These calculated values have been blurred a little, so none is exact

approximate DFT-HSE06 predicts that vanadium (V, which isn't a vacancy) on Si's site next to interstitial H in 4H-SiC (P63mc) has an E(0/+) - E_VBM of 1.39 eV.
approximate DFT-r2SCAN predicts that interstitial N diffusion in monoclinic hafnium oxide (charge state +3) has an energy barrier for migration within the (1 0 0) plane of 1.47 eV.